# Approximate values from a learned model (not calculations)

Calculations on interstitial H in Ag2O [Pn-3m] with ML-r²SCAN with HSE06 band edges (remark: further charges may be stable) yield a transition level above valence band (+1/0) of 1.02 eV.
With ML-r²SCAN, we obtain for a neutral Ca vacancy in Ba3CaSn2 [Ibam] (Ca-rich) a formation energy of 2.06 eV.
Calculations on amorphous Zr–Te–Se (24 at.% Zr, 35 at.% Te and 41 at.% Se) with ML-r²SCAN (remark: a learned potential made the glass) yield a static dielectric constant of 22.5.
Calculations on BaSr5Fe2Si3N10 [#71] with ML-r²SCAN+rVV10 yield a shear modulus of 61 GPa.
Calculations on the (31-1) face of Au5O7 [#12] with ML-r²SCAN yield a work function of 6.37 eV.
With ML-r²SCAN, we obtain for In in Ni at 800 K a free energy of segregation to grain boundaries of -0.73 eV.
With ML-r²SCAN, we obtain for Ti3Rh4Ge16 [#139] a bulk modulus of 122 GPa.
Calculations on P63/mmc Mo2GaC(0001) on R-3m Tl2O(0001) with ML-r²SCAN+rVV10 with HSE06 band edges (remark: this method failed a lab check) yield an electron barrier of -0.25 eV.